These calculated values have been blurred a little, so none is exact

Crystal & Symmetry & System & Theory & Remark & Result \\
\hline
HfZrO4 & Pc & complex of a single O vacancy and an empty O lattice site at nearest-neighbour separation, an ordered alloy & approximate HSE06 & - & binding energy for v_O(-1) + v_O(-1) → v_O–v_O(-2) 0 eV \\
α-quartz SiO2 & P3221 & B_Si-C_Si complex & approximate HSE06 & the host may rearrange around B_Si–C_Si(+1) & energy lowering upon pairing, B_Si(0) + C_Si(+1) → B_Si–C_Si(+1) 1.08 eV \\
monoclinic HfO2 & P21/c & C_O-In_Hf pair & approximate HSE06 & the host may rearrange around C_O–In_Hf(+2) & binding energy (positive if they attract) (C_O(+3) + In_Hf(-1) → C_O–In_Hf(+2)) 1.05 eV \\
wurtzite AlN & - & Sc replacing an Al atom beside Be at an Al site & approximate HSE06 & - & stabilization energy of the pair in Be_Al(0) + Sc_Al(0) → Be_Al–Sc_Al(0) 0.52 eV \\